Machine-learning estimates, not calculations

estimated r2SCAN+rVV10 predicts that LiI(100) with a KPrO2(10-14) overlayer has a work of separation of 0.47 J/m².
estimated r2SCAN+rVV10 gives Ti2GaN(10-10) with a Be(10-11) overlayer a work of separation of 1.9 J/m².
estimated r2SCAN+rVV10 predicts that HfIr3(100) with a NbIr3(111) overlayer has a work of separation of 5.56 J/m².
estimated r2SCAN+rVV10 gives P63/mmc Ru(0001) on I4/mmm Ba4Sb2O(101) (remark: this method failed a lab check: work of separation) a work of separation of 1.69 J/m².
estimated r2SCAN+rVV10 predicts that the Sr(111)/TaN-terminated Ta2N(10−11) (ε-Fe2N structure) interface (remark: this method has passed no lab check, and failed one on pairs that react) has a work of separation of 1.74 J/m².
estimated r2SCAN+rVV10 predicts that P213 CoSi(111) on R-3m RbHoO2(0001) (remark: this method failed a lab check: work of separation) has a work of separation of 0.59 J/m².
estimated r2SCAN+rVV10 predicts that ErMg(111) with an Ir(100) overlayer has a work of separation of 4.69 J/m².
estimated r2SCAN+rVV10 gives RbAu(110) with a Sr3As4(110) overlayer a work of separation of 0.73 J/m².
estimated r2SCAN+rVV10 predicts that Li2O(111) with a PtF4(110) overlayer has a work of separation of 1.18 J/m².
estimated r2SCAN+rVV10 gives ZnSe(100) with a CaHBr(001) overlayer a work of separation of 0.38 J/m².
estimated r2SCAN+rVV10 predicts that AuI(001) with a BaO2(001) overlayer has a work of separation of 0.28 J/m².
estimated r2SCAN+rVV10 gives Ti5Si4(101) with a Mo3B2(100) overlayer a work of separation of 4.61 J/m².
estimated r2SCAN+rVV10 gives InGaO3(0001) with a BiTaO4(010) overlayer a work of separation of 1.01 J/m².
estimated r2SCAN+rVV10 predicts that CaBr2(010) with a W5Si3(100) overlayer (remark: this method failed a lab check: work of separation) has a work of separation of 0.72 J/m².
estimated r2SCAN+rVV10 gives P63/mmc WSe2(0001) on Pnma LaBO3(011) a work of separation of 0.41 J/m².
estimated r2SCAN+rVV10 predicts that PdCoO2(0001) with a Pd4S(001) overlayer has a work of separation of 3.66 J/m².
estimated r2SCAN+rVV10 gives P41212 SiO2(001) on P-6m2 InSe(0001) a work of separation of 0.54 J/m².
estimated r2SCAN+rVV10 gives Co2Al9(101) with a LaH2(110) overlayer a work of separation of 1.82 J/m².
estimated r2SCAN+rVV10 predicts that RbCl(100) with an YN(100) overlayer has a work of separation of 0.26 J/m².
estimated r2SCAN+rVV10 predicts that Ca2Sn(001) with a Pt3Te4(0001) overlayer (remark: this method failed a lab check: work of separation) has a work of separation of 0.91 J/m².
estimated r2SCAN+rVV10 predicts that Ba2ZnN2(001) with a tetragonal BaTiO3(110) overlayer has a work of separation of 0.92 J/m².
estimated r2SCAN+rVV10 predicts that Ta6S(10-1) with a Nb3Pt(110) overlayer has a work of separation of 5.13 J/m².
estimated r2SCAN+rVV10 gives BaMg2As2(10-11) with a CoSi(100) overlayer (remark: this method failed a lab check: work of separation) a work of separation of 1.58 J/m².
estimated r2SCAN+rVV10 gives GdTaO4(010) with a ZrRu(111) overlayer (remark: this method failed a lab check: work of separation) a work of separation of 1.82 J/m².
estimated r2SCAN+rVV10 gives SrMg2N2(0001) with a WS2(0001) overlayer a work of separation of 0.56 J/m².
estimated r2SCAN+rVV10 predicts that CuS2(100) with a Nb3Te(100) overlayer has a work of separation of 3.69 J/m².
estimated r2SCAN+rVV10 gives LiAlSi(110) with a BaNbO3(100) overlayer (remark: this method failed a lab check: work of separation) a work of separation of 1.35 J/m².
estimated r2SCAN+rVV10 predicts that TaGe2(10-11) with a NbGa3(112) overlayer has a work of separation of 2.43 J/m².
estimated r2SCAN+rVV10 predicts that the NiAl(110)/NaTaO3(001) (orthorhombic perovskite structure) interface (remark: this method failed a lab check: a work of adhesion's change between two substrates) has a work of separation of 1.06 J/m².
estimated r2SCAN+rVV10 predicts that CsF(110) with a ScAlO3(100) overlayer has a work of separation of 0.84 J/m².
estimated r2SCAN+rVV10 predicts that Ru(0001) with a TiRu(110) overlayer has a work of separation of 5.15 J/m².
estimated r2SCAN+rVV10 predicts that YH2(111) with a PtGe2(101) overlayer has a work of separation of 2.06 J/m².